Q: What does ML-r2SCAN with hybrid band edges give for the amorphous Sn0.8B0.2O1.38N0.35/4H-SiC interface (remark: a learned potential made the glass; this method failed a lab check)?
A: The electron barrier height is -1.15 eV.

Task: estimate the ML-r2SCAN+rVV10 result for potassium yttrium magnesium bromide (KYMgBr6) (P-31c).
Answer: effective mass of holes 4.8 mₑ

Q: What does ML-r2SCAN+rVV10 give for amorphous 86.5In2O3·5.8Ga2O3·7.7SnO2 (remark: a learned potential made the glass)?
A: The formation energy relative to the pure elements is -1.78 eV/atom.

Task: estimate the ML-DFT (r2SCAN) result for intermetallic NbAl4 (P21/m).
Answer: bulk modulus 114 GPa

Q: What does ML-DFT (r2SCAN) give for CuMg(SO4)2 (P21/c)?
A: The ε∞ (r2SCAN) is 2.97.

Task: estimate the ML-r2SCAN with HSE06 band edges result for Ta vacancy in ZnTa2O6 (Pbcn) (in the growth that favours it most) (remark: further charges may be stable).
Answer: defect formation energy at mid-gap 4.61 eV

Q: What does ML-DFT (r2SCAN) give for the (210) surface of yttrium bismuth oxide (YBiO3) (Pnma)?
A: The r²SCAN ΔE_ads(S) is 0.13 eV.

Q: What does ML-DFT (r2SCAN) give for sodium lead bismuth sulfide (NaPbBiS3) (P21/m) (temperature: 300)?
A: The directionally averaged lattice thermal conductivity κl at 300 K for a monoisotopic composition (Peierls–Boltzmann equation, r2SCAN) is 0.91 W/m·K.

Q: What does ML-r2SCAN+rVV10 give for the TiN(001)/rock salt-type VC(110) interface (remark: this method failed a lab check)?
A: The separation work is 3.04 J m⁻².

Q: What does ML-DFT (r2SCAN) give for BaGe2O5 (Pnma)?
A: The average linear thermal expansivity at T = 300 K is 10.2 10⁻⁶/K.

Q: What does ML-r2SCAN+rVV10 give for the (-112) surface of V2H8OsC4N7 (P-1)?
A: The surface energy σ is 0.37 J m⁻².

Task: estimate the ML-r2SCAN+rVV10 result for two-layer ZrTaS4 (remark: this method failed a lab check).
Answer: work of adhesion (Wad) 0.320 J m⁻²